ML-r²SCAN predicts that HfSeMoRh in F4̄3m has an interband ε2 (5 eV) of 12.1.
ML-r²SCAN predicts that Mg4Ir2Pd in R-3m has an interband ε2 (5 eV) of 4.32.
ML-r²SCAN predicts that La₂ZnN₂ in P4/mbm has an interband ε2 (5 eV) of 6.99.
ML-r²SCAN gives Ca₂Bi₃Sb in R3̄m an interband ε2 (5 eV) of 5.89.
ML-r²SCAN predicts that SrAu₆Os in P4/mmm has an interband ε2 (5 eV) of 5.81.
ML-r²SCAN predicts that Sr₂Ru₂Zn₁₅ in R3̄m has an interband ε2 (5 eV) of 5.55.
ML-r²SCAN predicts that Sc₄NiGa in P2₁/m has an interband ε2 (5 eV) of 6.57.
ML-r²SCAN predicts that Sr₂Zn₄Co₄Si₃Pd₄ in P4̄m2 has an interband ε2 (5 eV) of 6.02.
ML-r²SCAN gives HfNb₂Zn in P4/mmm an interband ε2 (5 eV) of 9.4.
ML-r²SCAN gives Bi₄GeSbSe₂ in P2/m an interband ε2 (5 eV) of 1.88.
ML-r²SCAN+rVV10 gives La₆As₅O in C2/m an interband ε2 (5 eV) of 7.90.
ML-r²SCAN predicts that Zr₃Al₃Co₄Ir₂ in Pnma has an interband ε2 (5 eV) of 9.7.
ML-r²SCAN predicts that Sc2Ni2Al3 in Cmcm has an interband ε2 (5 eV) of 8.48.
ML-r²SCAN predicts that Pt₁₂GaAs₃ in P4/mmm has an interband ε2 (5 eV) of 9.1.
ML-r²SCAN predicts that Sr₃Ni₄Cu₄ in I4̄3m has an interband ε2 (5 eV) of 4.21.
ML-r²SCAN gives Eu₂Ru₂As₂C in C2/m an interband ε2 (5 eV) of 7.50.